Approximate values from a learned model for possibly hypothetical materials.

- ZrI2 (space group P2_1/m), H_i center: ML-r²SCAN+rVV10 with HSE06 band edges (remark: further charges may be stable) ε(+/0) − Ev 0.2 eV
- Li3Nd3Se4S2 (space group R-3m), (10-11) surface, from the bulk band edges: ML-HSE06 (remark: 4f levels left out) VBM depth below vacuum 5.7 eV
- Ca2SnN2 (space group Cmc2_1): ML-HSE06 high-frequency dielectric constant 7.2
- Eu12Mg7Mn7H52 (space group Cmc2_1): ML-r2SCAN electron band mass 2.2 m0